Machine-learning estimates, not calculations

With surrogate HSE06, we obtain for substitutional boron on the indium sublattice next to a Na_i interstitial in In0.5Ga0.5As, with In and Ga in alternate (001) planes (the real alloy is mostly random) a pair binding energy (B_In(0) + Na_i(+1) → B_In–Na_i(+1)) of -0.08 eV. Calculations on the Be_B-Mo_B complex in cubic BN with surrogate HSE06 yield an energy lowering upon pairing, Be_B(-1) + Mo_B(-1) → Be_B–Mo_B(-2) of -0.36 eV. With estimated HSE06, we obtain for the As_Al substitutional defect with one Se atom in place of a host O atom as its nearest neighbour in α-Al2O3 (space group R-3c) a E_B (neutral) of 0.8 eV. With ML-estimated HSE06, we obtain for substitutional Si on the Hf sublattice beside substitutional Li on the Hf sublattice in baddeleyite-type HfO2 a binding energy for E_F pinned at mid-gap of 1.01 eV. Calculations on interstitial Pd diffusion in GeO2 (space group P42/mnm) (rutile, charge +2) with estimated HSE06 yield a migration barrier of 1.08 eV. With ML-predicted HSE06, we obtain for the Li_i defect paired with substitutional La on the Ga site at nearest-neighbour distance in wurtzite GaN a Fermi-level-dependent binding energy at the conduction band's bottom of 0.19 eV. Calculations on a complex of an extra O atom between lattice sites and a single Hf atom replacing Mo at nearest-neighbour separation in 2H-MoS2 with surrogate HSE06 yield a neutral binding energy of 0.48 eV. With ML-HSE06, we obtain for the F-on-C substitution and F substituting for C side by side in 4H-SiC a fixed-charge binding energy (q = 0) of 2.36 eV. With surrogate r2SCAN, we obtain for the Sb_Ta–V_Ta complex in bcc Ta a diffusion barrier of 1.01 eV. With ML-predicted r2SCAN, we obtain for Ga migration by the vacancy mechanism in Nb (space group Im-3m) (bcc, on Nb's site, paired with a vacancy of Nb) an activation energy for migration of 1 eV. Calculations on the Li_Al substitutional defect and one C atom in an interstitial position side by side in wurtzite AlN with ML-predicted HSE06 yield a fixed-charge binding energy (q = -4) of -1.44 eV. Calculations on a complex of Mn at a site normally held by Hf and La substituting for Hf at nearest-neighbour separation in HfZrO4 (space group Pc) (an ordered alloy) with ML-predicted HSE06 (remark: shallow levels aren't counted) yield an energy of the -1/-2 transition above the valence band top of 2.05 eV. Calculations on Ag occupying one Si site adjacent to N at an interstitial site in quartz (SiO2) (space group P3221) with ML-HSE06 (remark: shallow levels aren't counted) yield an energy of the -1/-2 transition above the valence band top of 4.16 eV. Calculations on Cl substituting for Se as a nearest neighbour of one I atom in place of a host Se atom in 2H-WSe2 with ML-estimated HSE06 yield a complex binding energy, Cl_Se(0) + I_Se(+1) + e⁻ → Cl_Se–I_Se(0) of 0.18 eV. With ML-predicted HSE06, we obtain for the first-neighbour pair formed by P on the O sublattice and the F_O substitutional defect in bixbyite In2O3 (space group Ia-3) a binding energy (positive if they attract) (Fermi level at mid-gap) of -0.86 eV. Calculations on diffusing Fe interstitials in charge state +2 in β-Si3N4 with estimated r2SCAN yield a migration barrier of 0.47 eV. Calculations on a complex of Si replacing an O atom and a Li interstitial in monoclinic ZrO2 with ML-HSE06 (remark: shallow levels aren't counted) yield a ε(+3/+1) referenced to the valence band edge of 2.72 eV. Calculations on the F-on-As substitution paired with In occupying one Ga site at nearest-neighbour distance in zinc-blende GaAs (space group F-43m) with surrogate HSE06 yield a binding energy (positive if they attract) (F_As(+2) + In_Ga(0) → F_As–In_Ga(+2)) of 0.32 eV. Calculations on a single S atom replacing O with C substituting for Y as its nearest neighbour in cubic Y2O3 (space group Ia-3) with ML-HSE06 yield a binding energy (positive if they attract) (Fermi level at the conduction band's bottom) of 1.84 eV. With surrogate HSE06, we obtain for Cl at an O site beside C on the O site in zincite (ZnO) a binding energy of the neutral pair of 1.14 eV. With ML-predicted HSE06, we obtain for selenium replacing an oxygen atom paired with a vacant beryllium site in wurtzite BeO (remark: shallow levels aren't counted) a +2/+1 level relative to the VBM of 1.2 eV. Calculations on a K atom occupying a Si site next to interstitial F in diamond cubic Si (space group Fd-3m) with surrogate HSE06 (remark: shallow levels aren't counted) yield a +1/0 charge-state transition energy above the VBM of 0.45 eV. With surrogate HSE06, we obtain for a complex of carbon replacing a tin atom and an extra, interstitial fluorine atom in rutile SnO2 a binding energy (positive if they attract) (between neutral defects) of 1.29 eV. Calculations on the 1NN complex of Nb at a site normally held by Ti with the C_Ti substitutional defect in anatase TiO2 with ML-HSE06 (remark: shallow levels aren't counted) yield a +3/+2 thermodynamic level (from VBM) of 0.47 eV. With ML-predicted HSE06, we obtain for B at a site normally held by La next to Ga at a site normally held by La in hexagonal La2O3 a defect-pair binding energy for B_La(+1) + Ga_La(0) → B_La–Ga_La(+1) of 0.46 eV. Calculations on the P_Al-Te_As complex in zinc-blende AlAs with ML-predicted HSE06 yield a Fermi-level-dependent binding energy at the conduction band's bottom of 0.68 eV. Calculations on the Ni-on-Sr substitution directly beside an empty O lattice site in tetragonal SrTiO3 with ML-HSE06 yield a binding energy in the neutral charge state of 1.34 eV. With ML-estimated r2SCAN, we obtain for As_i in charge state 0 in C (diamond-cubic) an activation energy for migration of 4.16 eV. Calculations on the Hf_Ca-Se_F complex in fluorite CaF2 with ML-estimated HSE06 (remark: shallow levels aren't counted) yield a thermodynamic charge transition level (+3/+2) from the valence band of 2.35 eV. With ML-estimated HSE06, we obtain for a K interstitial beside Se on the Ge site in germanium a binding energy with pair and constituents neutral of 0.23 eV. With ML-estimated HSE06, we obtain for an empty As lattice site paired with Sc substituting for B at nearest-neighbour distance in cubic BAs a neutral-state association energy of 2 eV. Calculations on the 1NN complex of the P-on-O substitution with substitutional Hf on the Ga site in monoclinic Ga2O3 with ML-HSE06 (remark: shallow levels aren't counted) yield a +6/+4 thermodynamic level (from VBM) of 1.15 eV.